{"compound": "PuHf2O6", "space_group": "C2/m", "system": "(10-1) surface", "method": "ML-DFT-r2SCAN", "ionization energy [eV]": 6.11}
{"compound": "C18H12ClNO3", "space_group": "Cm", "method": "ML-r2SCAN+rVV10", "effective mass of a hole (m*h) [m0]": 8.6}
{"compound": "silver(001) on top of β-NaFeO2-type magnesium silicon nitride (100)", "method": "ML-r2SCAN+rVV10 with HSE06 band edges", "Schottky barrier height for electrons [eV]": 3.41}
{"compound": "monoclinic CaGeS2", "space_group": "Pm, monoclinic", "system": "evaluated at temperature T = 300 K", "method": "ML-r2SCAN+rVV10", "isotopically pure lattice thermal conductivity [W m-1 K-1]": 4.5}
{"compound": "amorphous Mg2In2O5 on 4H-SiC", "method": "ML-r2SCAN with hybrid band edges", "remark": "a learned potential made the glass; this method failed a lab check", "electron tunneling barrier [eV]": -1.81}
{"compound": "Hf–Ge–Se glass (14 at.% Hf, 41 at.% Ge and 45 at.% Se)", "method": "ML-r2SCAN with HSE06's shift", "remark": "a learned potential made the glass; this method failed a lab check", "estimated optical band gap Eg from the Tauc plot [eV]": 1.09}
{"compound": "In0.8125Ga0.1875As–Al0.75Ga0.25Sb heterointerface grown on GaSb(001)", "method": "ML-HSE06 with spin–orbit coupling", "remark": "this method failed a lab check", "conduction band offset ΔEc (positive if lower in In0.8125Ga0.1875As) [eV]": 1.39}
{"compound": "cubic NdRh3C", "space_group": "Pm-3m, cubic", "method": "ML-DFT-r2SCAN", "electrical resistivity at 300 K [μΩ cm]": 23.8}